Properties predicted by machine learning for materials that may not exist:

When MgMn(SO4)2 (P-3m1) is calculated with ML-r2SCAN+U, the hole mass (along c) is 8.0 m_e.

When Nd$_2$OSeF$_2$ (P6$_3$/m, No. 176) is calculated with ML-r²SCAN, the hole mass (along c) is 0.93 m_e.

We ran ML-r²SCAN on Pb$_3$Ti$_7$La$_2$S$_{15}$O$_5$ (Pmmn, No. 59) and found that its hole mass (along c) is 3.6 m_e.

When C$_5$H$_4$CuN$_3$O (Pnma, No. 62) is calculated with ML-r2SCAN+rVV10, the hole mass (along c) is 5.8 m_e.

When BeY2F8 (I-4) is calculated with ML-r²SCAN, the hole mass (along c) is 12.0 m_e.

We ran ML-r2SCAN+rVV10 on PdNaPS$_4$ (I4/mcm, No. 140) and found that its hole mass (along c) is 0.73 m_e.

When K3SrCd2Br9 (P-3m1) is calculated with ML-r2SCAN+rVV10, the hole mass (along c) is 2.23 m_e.

When CdLaKSe$_3$ (Cmcm, No. 63) is calculated with ML-r2SCAN+rVV10, the hole mass (along c) is 2.42 m_e.

When CsLa2AgTeS3 (Cmcm) is calculated with ML-r2SCAN+rVV10, the hole mass (along c) is 2.16 m_e.

When Y$_5$Ge$_3$N$_9$ (Aea2, No. 41) is calculated with ML-r²SCAN, the hole mass (along c) is 2.05 m_e.

We ran ML-r²SCAN on LaCsF$_4$ (Pnma, No. 62) and found that its hole mass (along c) is 16.7 m_e.

When HfPbK$_2$Te$_4$ (P2/m, No. 10) is calculated with ML-r2SCAN+rVV10, the hole mass (along c) is 0.97 m_e.

When CoPbLa$_2$F$_6$ (R-3, No. 148) is calculated with ML-r2SCAN+U, the hole mass (along c) is 7.4 m_e.

When W$_2$AlCuO$_8$ (Pc, No. 7) is calculated with ML-r²SCAN, the hole mass (along c) is 9.8 m_e.

We ran ML-r²SCAN on MgHf$_2$O$_5$ (Pbca, No. 61) and found that its hole mass (along c) is 4.0 m_e.

When Fe$_6$InSmBa$_3$O$_{12}$ (P6$_3$cm, No. 185) is calculated with ML-r²SCAN, the hole mass (along c) is 16.5 m_e.